Estimates for ideal, clean interfaces

K(110) in contact with anti-anatase-type Mo2N(101) by surrogate r2SCAN+rVV10 (remark: this method has passed no lab check, and failed one on pairs that react) -> interfacial work of separation 1.37 J m-2
Fd-3m LaPt2(111) on P63/mmc Sc2O2S(0001) by surrogate r2SCAN+rVV10 (remark: this method failed a lab check: work of separation) -> interfacial work of separation 1.31 J m-2
monoclinic HfS3(001) on top of hexagonal AgCoO2(0001) by surrogate r2SCAN+rVV10 -> interfacial work of separation 1.02 J m-2
AlB2-type YbSi2(11-21) on top of tetragonal TiAl(110) by surrogate r2SCAN+rVV10 -> interfacial work of separation 2.73 J m-2